compound & symmetry & theory & interband ε2 (1.25 eV) \\
\hline
Co2CuGe2 & P-6m2 & ML-DFT-r2SCAN & 24.7 \\